Machine-learning estimates, not calculations

{"compound": "monoclinic HfO₂", "space_group": "P2₁/c, monoclinic", "system": "Lu–Sn complex (Lu_Hf–Sn_Hf)", "method": "ML-estimated DFT-HSE06", "Eb ((Lu_Hf–Sn_Hf)× from Lu_Hf× + Sn_Hf×, positive if bound) [eV]": 0.15}